Sr2CuHfO6 [P4/mmm] by ML-r2SCAN+U => density of states at the Fermi level 0.155 per eV per atom